glassy gallium tin tantalum oxide (Ga0.37Sn0.32Ta0.31O1.97) was studied in ML-r²SCAN (remark: a learned potential made the glass), where its static dielectric constant ε_0 equals 14.2.
a (11-20)-oriented rhombohedral Cs6GaSb3 surface in R3m was studied in ML-r2SCAN+rVV10, where its surface energy γ equals 0.27 J/m2.
A Te-on-Cd antisite (Te_Cd) in triclinic ordered Mg0.5625Zn0.25Cd0.1875Te in P-1 was studied in ML-r2SCAN+rVV10 with HSE06 band edges (remark: further charges may be stable), where its trap level E_t − E_v (0/+) equals 0.60 eV.
The (100) surface of BaGa2Te4 in I4132 was studied in ML-r2SCAN+rVV10, where its surface energy γ equals 0.41 J/m2.
monoclinic MgGa2Se2S2 in C2 was studied in ML-r2SCAN+rVV10, where its electron band mass equals 0.260 m0.
Within ML-r²SCAN, a neutral S vacancy defect (Vac_S) in tetragonal Zr3SiS8 in I-42m (S-rich limit) is found to have an E_f of 2.55 eV.
Within ML-r2SCAN with hybrid band edges, an InGaAs2 channel with an amorphous Al0.9Zn0.1O1.45 dielectric (remark: a learned potential made the glass; this method failed a lab check) is found to have an electron tunneling barrier of 2.73 eV.
Within ML-r2SCAN+rVV10, glassy As-Lu-Sb-Sc (34 at.% Lu, 15 at.% Sb and 10 at.% Sc, balance As) (remark: a learned potential made the glass) is found to have a formation energy relative to the pure elements of -1.03 eV atom⁻¹.
Within ML-r2SCAN+rVV10, glassy Si28.4B10.5O38.5N22.6 (remark: a learned potential made the glass) is found to have a formation energy relative to the pure elements of -2.07 eV atom⁻¹.
a (0 1 0)-oriented orthorhombic Ni4Ge3Te5 surface in Pca2_1 was studied in ML-RPBE, where its ΔE_O (RPBE) equals 1.73 eV.
Within ML-r2SCAN+U and HSE06, monoclinic MnBeCo2Se4 in P2_1 is found to have a static dielectric constant of 9.1.
Within ML-HSE, the (10-1) surface of BiAs3Se6 in P21/m (from the bulk band edges) is found to have an E_vac − E_VBM of 5.21 eV.
a (1 1 0)-oriented cubic La3Tl2Al3O12 surface in Ia-3d was studied in ML-r²SCAN, where its E_vac − E_VBM equals 5.34 eV.
glassy IZO (In:Zn = 97:3) was studied in ML-r2SCAN+rVV10 (remark: a learned potential made the glass), where its Young modulus equals 109 GPa.
the CaZn2P2(0001) (P-3m1)/PtS(112) (P4_2/mmc) interface was studied in ML-r2SCAN+rVV10 (remark: this method failed a lab check), where its ideal work of separation equals 1.28 J/m2.
Zr on Y's site in Y4O4NI in P-3m1 was studied in ML-DD-RSH-CAM (remark: further charges may be stable), where its trap level E_t − E_v (0/+) equals 3.29 eV.